# Learned estimates of DFT results for possibly hypothetical materials

[ML-HSE06 + SOC] Hg0.625Mg0.375Se/In0.0625Ga0.9375As0.3125Sb0.6875 on In0.5625Al0.0625Ga0.375As(001) (remark: this method failed a lab check): barrier height for electrons going from Hg0.625Mg0.375Se to In0.0625Ga0.9375As0.3125Sb0.6875 = 0.77 eV
[ML-HSE06 + SOC] In0.4375Ga0.5625As0.375Sb0.625/Si0.46875Ge0.53125 on Ge(001) (remark: this method failed a lab check): barrier height for electrons going from In0.4375Ga0.5625As0.375Sb0.625 to Si0.46875Ge0.53125 = -0.13 eV
[ML-HSE06 + SOC] Si0.5Ge0.5/Si0.1875Ge0.8125 on GaAs(001) (remark: this method failed a lab check): barrier height for electrons going from Si0.5Ge0.5 to Si0.1875Ge0.8125 = 0.30 eV
[ML-HSE06 + SOC] In0.125Al0.0625Ga0.8125As–Al0.625Ga0.375As0.5Sb0.5 heterointerface, (110) orientation, at the in-plane lattice constant of Ge (remark: this method failed a lab check): barrier height for electrons going from In0.125Al0.0625Ga0.8125As to Al0.625Ga0.375As0.5Sb0.5 = 0.10 eV